(01-12) AgGaS2 surface in R-3m | ML-r²SCAN | ionization potential: 6.0 eV